Estimates for ideal, clean interfaces

When Cr$_{2}$AlC(0001) (P6$_{3}$/mmc)/SrSn(001) (Cmcm) is calculated with ML-r²SCAN+rVV10, the work of separation is 2.22 J/m².

We ran ML-r²SCAN+rVV10 on Hf$_{5}$Al$_{3}$N(10$\bar{1}$0) (P6$_{3}$/mcm)/InSb(110) (F$\bar{4}$3m) (remark: this method failed a lab check: work of separation) and found that its work of separation is 1.77 J/m².

When an Ag(001) coating on FeB-type TiSi(210) is calculated with ML-r²SCAN+rVV10 (remark: this method has passed no lab check, and failed one on pairs that react), the work of separation is 2.12 J/m².

We ran ML-r²SCAN+rVV10 on a Ti(0001) coating on scheelite-type HfGeO$_{4}$(112) (remark: this method failed a lab check: a work of adhesion's change between two substrates) and found that its work of separation is 3.95 J/m².